Estimated by a model fitted to DFT

With ML-predicted r2SCAN+rVV10, we obtain for Ac2O3(0001) [P-3m1] covered by YSF(0001) [P63/mmc] a W_sep of 1.43 J m⁻².

Calculations on MgWO4(010) [P2/c] covered by MgAl2C2(10-11) [P-3m1] with ML-predicted r2SCAN+rVV10 yield a W_sep of 1.12 J m⁻².